Machine-learning estimates, not calculations

## β-Ga2O3, nearest-neighbor pair of an O atom at an interstitial site and a vacancy on the Ga site
ML-predicted HSE06 results
remark: shallow levels aren't counted
transition level above valence band (0/-1): 1.78 eV

## alpha-Al2O3, complex of a Hf_Al substitution and a Cu interstitial
ML-HSE06 results
remark: shallow levels aren't counted
+1/0 ionization level above the VBM: 6.1 eV

## wurtzite AlN, Cl_N-Si_Al complex
surrogate HSE06 results
remark: shallow levels aren't counted
position of the 0/-1 level above the VBM: 5.44 eV

## c-Si, Sc on Si's site next to interstitial Fe
ML-predicted HSE06 results
remark: shallow levels aren't counted
transition level above valence band (+1/0): 0.29 eV

## polar orthorhombic HfO2, first-neighbour pair formed by Ti on the Hf sublattice and W at a site normally held by Hf
ML-HSE06 results
remark: shallow levels aren't counted
ε(-5/-6) above the valence band maximum: 5.78 eV

## HfZrO4 [Pc], Ti_Zr-Y_Zr pair, an ordered alloy
ML-HSE06 results
remark: shallow levels aren't counted
E(-2/-3) − E_VBM: 5.32 eV

## hexagonal GaN, interstitial Cl atom next to a vacancy left by a missing Ga atom
ML-predicted HSE06 results
remark: shallow levels aren't counted
E(0/-1) − E_VBM: 1.45 eV

## rock-salt MgO, vacancy of Mg next to interstitial Mn
ML-estimated HSE06 results
remark: shallow levels aren't counted
position of the -1/-2 level above the VBM: 5.94 eV

## bixbyite Y2O3, O vacancy paired with interstitial Mn
ML-predicted HSE06 results
remark: shallow levels aren't counted
0/-1 level, VBM-referenced: 4.97 eV

## 4H-SiC, Ni on C's site next to Sn on C's site
surrogate HSE06 results
remark: shallow levels aren't counted
0/-1 ionization level above the VBM: 2.08 eV

## monoclinic ZrO2, complex of arsenic at an oxygen site and nitrogen at an oxygen site
surrogate HSE06 results
remark: shallow levels aren't counted
location of ε(0/-2) above the valence band edge: 3.13 eV

## wurtzite ZnO [P63mc], first-neighbour pair formed by the C-on-O substitution and the Zn interstitial
ML-estimated HSE06 results
remark: shallow levels aren't counted
transition level for +2/+1 relative to the VBM: 0.71 eV